Surrogate-model predictions

crystal & case & functional & remark & transition level above valence band (-1/-2) [eV] \\
\hline
monoclinic hafnium(IV) oxide & Mn–La complex (Mn$_{\mathrm{i}}$–La$_{\mathrm{Hf}}$) & ML-HSE06 hybrid DFT & shallow levels aren't counted & 4.65 \\